Machine-learning estimates, not calculations

P4/mmm MnGa(001) on P4/nmm LaCuOS(101) by ML-predicted r2SCAN+rVV10 (remark: this method failed a lab check: work of separation) -> ideal work of separation (W$_{sep}$) 1.84 J m⁻²
PdSb$_{2}$(100) [Pa$\bar{3}$] grown on Na$_{4}$OI$_{2}$(001) [I4/mmm] by ML-predicted r2SCAN+rVV10 (remark: this method failed a lab check: work of separation) -> ideal work of separation (W$_{sep}$) 0.29 J m⁻²
P63/mmc Zn(0001) on P-3m1 Li2CeP2(0001) by ML-predicted r2SCAN+rVV10 (remark: this method failed a lab check: work of separation) -> ideal work of separation (W$_{sep}$) 0.85 J m⁻²
ZrRu(111) [Pm$\bar{3}$m] grown on Co$_{2}$FeAl(111) [Fm$\bar{3}$m] by ML-predicted r2SCAN+rVV10 -> ideal work of separation (W$_{sep}$) 4.27 J m⁻²
RbDyO$_{2}$(0001) [R$\bar{3}$m] grown on MgI$_{2}$(0001) [P$\bar{3}$m1] by ML-predicted r2SCAN+rVV10 -> ideal work of separation (W$_{sep}$) 0.17 J m⁻²
Cu$_{2}$GeTe$_{3}$(010) [Imm2] grown on Rb$_{2}$O(110) [Fm$\bar{3}$m] by ML-predicted r2SCAN+rVV10 (remark: this method failed a lab check: work of separation) -> ideal work of separation (W$_{sep}$) 1.02 J m⁻²
YbHg(110) [Pm$\bar{3}$m] grown on Au(111) [Fm$\bar{3}$m] by ML-predicted r2SCAN+rVV10 -> ideal work of separation (W$_{sep}$) 2.52 J m⁻²
MnGa(001) [P4/mmm] grown on VTc(110) [Pm$\bar{3}$m] by ML-predicted r2SCAN+rVV10 -> ideal work of separation (W$_{sep}$) 4.55 J m⁻²
TaTe$_{2}$(20$\bar{1}$) [C2/m] grown on InSe(0001) [R3m] by ML-predicted r2SCAN+rVV10 (remark: this method failed a lab check: work of separation) -> ideal work of separation (W$_{sep}$) 0.26 J m⁻²
YNi$_{2}$(111) [Fd$\bar{3}$m] grown on Nd(0001) [P6$_{3}$/mmc] by ML-predicted r2SCAN+rVV10 -> ideal work of separation (W$_{sep}$) 2.38 J m⁻²
Cmcm YGe3(010) on Fm-3m ScSb(100) by ML-predicted r2SCAN+rVV10 -> ideal work of separation (W$_{sep}$) 1.46 J m⁻²
R-3c LaCuO3(11-20) on P6/mmm YB2(11-20) by ML-predicted r2SCAN+rVV10 -> ideal work of separation (W$_{sep}$) 4.52 J m⁻²